Estimates for ideal, clean interfaces

1. Ru(0001)/Al-terminated AlB2(0001): ML-r2SCAN+rVV10 (remark: this method has passed no lab check, and failed one on pairs that react) work of separation W_sep 4.62 J m-2
2. Fe(110)/polar orthorhombic hafnia-structured HfO2(210): ML-r2SCAN+rVV10 (remark: this method failed a lab check: a work of adhesion's change between two substrates) work of separation W_sep 1.55 J m-2
3. CuAu3(111) (Pm-3m) on ThRh3(100) (Pm-3m): ML-r2SCAN+rVV10 work of separation W_sep 3.07 J m-2
4. In(101) (I4/mmm) on K2PtCl6(111) (Fm-3m): ML-r2SCAN+rVV10 (remark: this method failed a lab check: work of separation) work of separation W_sep 0.41 J m-2
5. C2/m Ta2Te3(20-1) on Pnma PdSi(101): ML-r2SCAN+rVV10 work of separation W_sep 0.83 J m-2
6. IrO2(101) (P4_2/mnm) on CaCd2Sb2(0001) (P-3m1): ML-r2SCAN+rVV10 (remark: this method failed a lab check: work of separation) work of separation W_sep 1.17 J m-2
7. Im-3m Mo(111) on P-3m1 Rb2PtC2(10-10): ML-r2SCAN+rVV10 (remark: this method failed a lab check: work of separation) work of separation W_sep 0.59 J m-2
8. NbAs(103) (I4_1md) on NbSe3(10-1) (P2_1/m): ML-r2SCAN+rVV10 work of separation W_sep 0.59 J m-2
9. Fm-3m Cu(111) on Fm-3m Pd(100): ML-r2SCAN+rVV10 work of separation W_sep 3.69 J m-2
10. Ni(111)/MgO(001): ML-r2SCAN+rVV10 (remark: this method failed a lab check: a work of adhesion's change between two substrates) work of separation W_sep 1.12 J m-2
11. MoP(0001) (P-6m2) on SrSi6N8(110) (Imm2): ML-r2SCAN+rVV10 (remark: this method failed a lab check: work of separation) work of separation W_sep 3.86 J m-2
12. Rh(001) on Ti-ended Ti2AlN(0001) (211 MAX structure): ML-r2SCAN+rVV10 (remark: this method has passed no lab check, and failed one on pairs that react) work of separation W_sep 6.83 J m-2
13. Sn(100)/YB2(10−11): ML-r2SCAN+rVV10 (remark: this method has passed no lab check, and failed one on pairs that react) work of separation W_sep 1.93 J m-2
14. I41/a BaMoO4(001) on P4mm BaTiO3(110): ML-r2SCAN+rVV10 work of separation W_sep 0.92 J m-2
15. Hf2S(10-12) (P6_3/mmc) on CaF2(111) (Fm-3m): ML-r2SCAN+rVV10 (remark: this method failed a lab check: work of separation) work of separation W_sep 0.9 J m-2
16. I41/amd WB(112) on Cmcm NiB(010): ML-r2SCAN+rVV10 work of separation W_sep 3.33 J m-2
17. Al(001)/BaWO4(101): ML-r2SCAN+rVV10 (remark: this method failed a lab check: a work of adhesion's change between two substrates) work of separation W_sep 0.57 J m-2
18. Mg2Sn(111) (Fm-3m) on LaOF(100) (P4/nmm): ML-r2SCAN+rVV10 work of separation W_sep 1.2 J m-2
19. Mo2GaC(0001) (P6_3/mmc) on GeTe(111) (Fm-3m): ML-r2SCAN+rVV10 (remark: this method failed a lab check: work of separation) work of separation W_sep 2.65 J m-2
20. LaCuO3(11-20) (R-3c) on Ru2Si(010) (Pnma): ML-r2SCAN+rVV10 work of separation W_sep 3.27 J m-2
21. ZrMo2O8(001) (C2/c) on AlGaAs2(100) (P-4m2) [zincblende (110)]: ML-r2SCAN+rVV10 work of separation W_sep 0.98 J m-2
22. Ta3S2(010) (Aem2) on V2B3(010) (Cmcm): ML-r2SCAN+rVV10 work of separation W_sep 1.9 J m-2
23. Pd4Se(001) (P-42_1c) on AlInP2(100) (P-4m2) [zincblende (110)]: ML-r2SCAN+rVV10 (remark: this method failed a lab check: work of separation) work of separation W_sep 2.85 J m-2
24. CuAl2(101) (I4/mcm) on V(110) (Im-3m): ML-r2SCAN+rVV10 work of separation W_sep 3.69 J m-2
25. Pt(001) on Ti5Si3(10−10) (Mn5Si3 structure): ML-r2SCAN+rVV10 (remark: this method has passed no lab check, and failed one on pairs that react) work of separation W_sep 5.48 J m-2
26. Fd-3m LaNi2(110) on P-3m1 Cs2PtC2(10-10): ML-r2SCAN+rVV10 (remark: this method failed a lab check: work of separation) work of separation W_sep 0.71 J m-2
27. VRh3(111) (Pm-3m) on Pd(100) (Fm-3m): ML-r2SCAN+rVV10 work of separation W_sep 4.27 J m-2
28. CoSi2(110) (Fm-3m) on Li3As(0001) (P6_3/mmc): ML-r2SCAN+rVV10 (remark: this method failed a lab check: work of separation) work of separation W_sep 1.04 J m-2
29. Fm-3m Co2MnSi(111) on P-3m1 MgAl2C2(0001): ML-r2SCAN+rVV10 (remark: this method failed a lab check: work of separation) work of separation W_sep 2.68 J m-2
30. Pm-3m LuPd(110) on F-43m GaAs(100): ML-r2SCAN+rVV10 (remark: this method failed a lab check: work of separation) work of separation W_sep 2.06 J m-2
31. Ni3P(110) (I-4) on Bi(0001) (R-3m): ML-r2SCAN+rVV10 work of separation W_sep 0.96 J m-2
32. TaN(10-11) (P-62m) on Ga2O3(01-12) (R-3c): ML-r2SCAN+rVV10 (remark: this method failed a lab check: work of separation) work of separation W_sep 2.29 J m-2